Surrogate-model predictions

crystal; symmetry; system; functional; remark; result
cubic CaF₂ (calcium fluoride); Fm-3m; nitrogen interstitial paired with tin substituting for calcium (Nᵢ–Sn(Ca)); ML-predicted HSE06; shallow levels aren't counted; E(3+/2+) - E_VBM 2.6 eV
quartz (silica); P3₂21; phosphorus substituting for oxygen paired with carbon substituting for silicon (PO–CSi); estimated HSE06; shallow levels aren't counted; E(1+/0) - E_VBM 3.65 eV
α-Al2O3; R-3c; interstitial Cu next to interstitial Mn; surrogate HSE06; shallow levels aren't counted; E(1+/0) - E_VBM 6.42 eV
C; Fd-3m; F on C's site next to interstitial C; estimated HSE06; shallow levels aren't counted; E(1+/0) - E_VBM 2.34 eV